Task: estimate the ML-r2SCAN with HSE06 band edges result for a zirconium dopant on a holmium site in CsK2Ho(PO4)2 (space group P-3m1, No. 164) (at the defect's most favorable μ limit) (remark: further charges may be stable).
Answer: midgap formation energy -0.37 eV

Task: estimate the ML-r2SCAN+rVV10 result for a CaSe(100)/HfS2(0001) stack (remark: this method failed a lab check).
Answer: ideal work of separation (W_sep) 0.31 J/m²

Q: What does ML-r2SCAN give for Os and P on each other's sites in RuOsP8 (ruthenium osmium phosphide) (space group P-31c, No. 163) (charge: 0)?
A: The energy cost of swapping two nearby atoms is 3.99 eV.

Q: What does ML-r2SCAN+rVV10 give for amorphous SiBYAlOxNy (Si:B:Y:Al = 54:19:16:11, O:N = 75:25) (remark: a learned potential made the glass)?
A: The Young's modulus (Y) is 100 GPa.

Q: What does ML-RPBE give for a (010) slab of ordered Zr0.25Ti0.75Pd (space group Cmmm, No. 65)?
A: The DFT (RPBE) adsorption energy for H* is -0.52 eV.

Q: What does ML-r2SCAN give for the (110) surface of ScMnCo2Si2 (space group P21/m)?
A: The surface energy σ is 2.06 J/m².

Task: estimate the ML-r2SCAN result for Sc6SnB6N (space group Cmcm, No. 63).
Answer: formation energy per atom -0.98 eV per atom

Q: What does ML-r2SCAN give for Ta3C2S2 (space group P-3m1, No. 164)?
A: The estimated energy band gap is 0.00 eV.

Task: estimate the ML-r2SCAN+rVV10 with HSE06 band edges result for Au(111) on a LaInO3(010) substrate.
Answer: Ec − EF at the interface 2.62 eV

Q: What does an ML model of a dielectric-dependent hybrid with spin–orbit coupling give for Na0.5Ag0.5Ta0.5Nb0.5O3/NaSbO3 on LaGaO3(001) (remark: this method failed a lab check)?
A: The valence band offset (first layer relative to the second layer) is 1.48 eV.

Task: estimate the ML-r2SCAN+rVV10 result for Y9In3N2 (yttrium indium nitride) (space group P-3m1, No. 164).
Answer: plasma frequency 2.35 eV

Task: estimate the ML-r2SCAN result for a (110) slab of NdCrB4 (neodymium chromium boride) (space group Pbam, No. 55).
Answer: surface energy σ 2.53 J/m²

Q: What does ML-r2SCAN give for MoPt2Si3 on InAs(001)?
A: The interfacial energy σ is 0.82 J/m².

Task: estimate the ML-r2SCAN result for Ga and Zr on each other's sites in Zr2GaGe3 (zirconium gallium germanide) (space group Amm2, No. 38) (charge: 0).
Answer: energy cost of swapping two nearby atoms 2.40 eV

Task: estimate the ML-r2SCAN+rVV10 result for the HfSiS/ML WSi2N4 contact.
Answer: unrelaxed W_sep 0.32 J/m²

Task: estimate the ML model of a dielectric-dependent hybrid with spin–orbit coupling result for the interface of LaScO3 with PbHf0.5Sn0.5O3 on a (001) SrTiO3 substrate (remark: this method failed a lab check).
Answer: valence band offset (first layer relative to the second layer) -0.59 eV